1. AgInGeSe4 (I-4): ML-r2SCAN+U and HSE06 electronic permittivity 6.93
2. monoclinic lanthanum indate (LaInO₃) (P2₁/m, #11): ML-HSE06, on the structure from r2SCAN electronic permittivity 3.73
3. Hg3S2I2 (I213): ML-r2SCAN and r2SCAN+rVV10 electronic permittivity 5.92
4. Bi2O2(TeO3) (Aem2): ML-HSE06 hybrid DFT electronic permittivity 4.86